Estimated by a model fitted to DFT

estimated HSE06 gives substitutional Al on the Hf site with one Hf atom in an interstitial position as its nearest neighbour in monoclinic HfO2 [P21/c] an energy released by the reaction Al_Hf(-1) + Hf_i(+3) → Al_Hf–Hf_i(+2) of 1.96 eV. estimated HSE06 predicts that the Cu_i defect adjacent to one N atom in place of a host C atom in 4H-SiC has a charge-conserving binding energy for N_C(+1) + Cu_i(-1) → N_C–Cu_i(0) of 1.1 eV.